Compound; Theory; Remark; Schottky barrier to the conduction band [eV]
NbZn3 on top of GaAs(001); ML-r2SCAN with HSE06 band edges; this method failed a lab check; 0.6
HfRh3 on top of CdSe(0001); ML-r2SCAN with HSE06 band edges; this method failed a lab check; -0.3
LaNi3 on GaP(110); ML-r2SCAN with HSE06 band edges; this method failed a lab check; 1.2
Ca3Au on top of N-terminated diamond(110); ML-r2SCAN with HSE06 band edges; this method failed a lab check; 2.2
ErH2 on top of Si(110); ML-r2SCAN with HSE06 band edges; "this method failed a lab check; 4f levels left out"; 0.3
ErBi on top of Si(001); ML-r2SCAN with HSE06 band edges; "this method failed a lab check; 4f levels left out"; 0.3
Ti2Pd on top of ZnTe(110); ML-r2SCAN with HSE06 band edges; this method failed a lab check; 0.9
YIn on top of N-terminated diamond(001); ML-r2SCAN with HSE06 band edges; this method failed a lab check; 3.6
Er5Si3 on top of Si(110), with Ge segregation; ML-r2SCAN with HSE06 band edges; "this method failed a lab check; 4f levels left out"; 0.4
NbAu2 on β-Ga2O3(-201); ML-r2SCAN with HSE06 band edges; this method failed a lab check; 0.0
TaN on top of SiGe(001); ML-r2SCAN with HSE06 band edges; this method failed a lab check; 0.9
YCu5 on InAlP2(001); ML-r2SCAN with HSE06 band edges; this method failed a lab check; 0.8
TiIr on Cd2SeTe(001); ML-r2SCAN with HSE06 band edges; this method failed a lab check; 0.0
Ni3Si on top of GaSb(110); ML-r2SCAN with HSE06 band edges; this method failed a lab check; 0.3
WIr3 on top of ZnO(10-10); ML-r2SCAN with HSE06 band edges; this method failed a lab check; 0.1
YPt3 on top of diamond(111); ML-r2SCAN with HSE06 band edges; this method failed a lab check; 4.2
PtSn on top of 6H-SiC(000-1); ML-r2SCAN with HSE06 band edges; this method failed a lab check; 1.0
Er5Si3 on top of O-terminated diamond(111); ML-r2SCAN with HSE06 band edges; "this method failed a lab check; 4f levels left out"; 3.8
Sr5Ge3 on top of 4H-SiC(000-1); ML-r2SCAN with HSE06 band edges; this method failed a lab check; 2.6
Mo3Ge on top of diamond(110); ML-r2SCAN with HSE06 band edges; this method failed a lab check; 4.3
LaZn5 on top of InGaP2(001); ML-r2SCAN with HSE06 band edges; this method failed a lab check; 0.5
Sc3RuC4 on top of 3C-SiC(110); ML-r2SCAN with HSE06 band edges; this method failed a lab check; 0.5
LaPb3 on top of Si(001), with Pt segregation; ML-r2SCAN with HSE06 band edges; this method failed a lab check; 0.3
LaB6 on top of CdSe(0001); ML-r2SCAN with HSE06 band edges; this method failed a lab check; -0.4